{"formula": "Mo(110)–single-layer PdSe2 interface", "xc": "ML-r²SCAN+rVV10", "unrelaxed interfacial cleavage energy [J/m^2]": 4.63}
{"formula": "TiN(100)–single-layer PbI2 interface", "xc": "ML-r²SCAN+rVV10", "unrelaxed interfacial cleavage energy [J/m^2]": 0.40}
{"formula": "Rh(111)–single-layer WSSe (S side down) interface", "xc": "ML-r²SCAN+rVV10", "unrelaxed interfacial cleavage energy [J/m^2]": 1.43}
{"formula": "TiC(100)–single-layer α-In2Se3 (tetrahedral In down) interface", "xc": "ML-r²SCAN+rVV10", "unrelaxed interfacial cleavage energy [J/m^2]": 0.34}